Formula; Space group; Case; Method; γ_surf [J m-2]
AcTi4InSn3Pd2; Cm; (20-1) surface; ML-r2SCAN meta-GGA; 1.22
LiBiCuO2(CrO4); Pnma, orthorhombic; (110) slab; ML-DFT (PBEsol); 0.39
K3Pd4Tl4(110); I-43m, cubic; -; ML-r2SCAN meta-GGA; 0.49
Al2Cr3NiGeAs2(021); Cmmm, orthorhombic; -; ML-DFT (PBEsol); 1.45
ScGa7O12(100); Pc, monoclinic; -; ML-r2SCAN meta-GGA; 1.23
Zr4In2S(103); I-42d, tetragonal; -; ML-r2SCAN meta-GGA; 1.41
La2Ga2Co15Sb3Pt12; R-3m; (12-32) surface; ML-r2SCAN meta-GGA; 1.49
La4Zn7; C2221; (001) surface; ML-r2SCAN meta-GGA; 0.98
Ba3In2Bi4Pt2Au(010); Pmm2, orthorhombic; -; ML-r2SCAN+rVV10; 0.73
CuZn8Cd3Te12(110); P1, triclinic; -; ML-r2SCAN+rVV10; 0.44
SeS(52-70); R-3, rhombohedral; -; ML-r2SCAN+D4; 0.15
RhTa2O6; P42/mnm; (210) surface; ML-r2SCAN meta-GGA; 1.20
BaPt(21-30); P6_3/mmc, hexagonal; -; ML-DFT (PBEsol); 0.74
KCrSe2(10-17); R-3m, rhombohedral; -; ML-r2SCAN+rVV10; 0.57
MoC(201); P2_13, cubic; -; ML-r2SCAN meta-GGA; 2.69
Nd(HCO2)3(0001); R3m, rhombohedral; -; ML-r2SCAN+U; 0.39
Pd3Zn4(0001); R-3m, rhombohedral; -; ML-r2SCAN+rVV10; 1.40
Sc6TiRu2N9; Immm; (130) surface; ML-r2SCAN meta-GGA; 1.46
Mg2Zr2Sc2Ni3(100); Amm2, orthorhombic; -; ML-r2SCAN+rVV10; 1.46
InGa3Sb4(30-1); C2, monoclinic; -; ML-r2SCAN+rVV10; 0.63
Mg2GeS4; Imma; (101) surface; ML-r2SCAN+rVV10; 0.60
Fe7Pt24(221); Pm-3m, cubic; -; ML-r2SCAN meta-GGA; 2.02
CdMnIn4S8; P-4; (001) surface; ML-r2SCAN+rVV10; 0.75
KSbN2; I-42d; (110) surface; ML-r2SCAN+rVV10; 1.04